| Crystal | Space group | System | Method | Remark | Result |
|---|---|---|---|---|---|
| Sc3Sb2P | P-3m1 | - | ML-r²SCAN | - | estimated band gap E_g 0.00 eV |
| Ru | P6_3/mmc, hexagonal | isolated Ga impurity | ML-r²SCAN | - | heat of solution with respect to the pure elemental solute -0.06 eV |
| Ga2SeS2 | Cm, monoclinic | - | ML-r²SCAN | - | ε_elec from r2SCAN 5.82 |
| ZnInGaTeS3 | P2/m | - | ML-HSE | - | estimated band gap E_g 2.01 eV |
| intermetallic La12Nb12RhAu3 | Cm, monoclinic | neutral Nb monovacancy, Nb-rich chemical potentials | ML-r²SCAN | - | formation enthalpy 1.09 eV |
| MgSe2(100)/zinc oxide (0001)A stack, fit 2 | - | - | ML-r2SCAN+rVV10 | this method failed a lab check | work of separation 1.59 J/m2 |
| Cd5Te4S | R3m, rhombohedral | - | ML-r2SCAN+rVV10 | without LO-TO splitting | highest Γ-point phonon frequency 261 cm-1 |
| Zr7TcO16 | P1 | neutral Zr vacancy, Zr-rich | ML-r²SCAN | - | formation enthalpy 12.68 eV |
| Lu3Al electrode on zirconia | - | - | ML-r²SCAN | a learned potential made the glass; this method failed a lab check | effective workfunction Φ_eff 3.60 eV |
| NaCaGeO3(OH) | P2_1, monoclinic | - | ML-r²SCAN | - | B_0 77 GPa |
| Pb3Mo electrode on zirconia, with 7 interfacial O atoms per nm² | - | - | ML-r²SCAN | a learned potential made the glass; this method failed a lab check | effective workfunction Φ_eff 4.60 eV |
| gallium antimonide (110)/ZrGeTe4(010) stack | - | - | ML-r2SCAN+rVV10 with HSE06 band edges | - | VBO (GaSb − ZrGeTe4) 0.21 eV |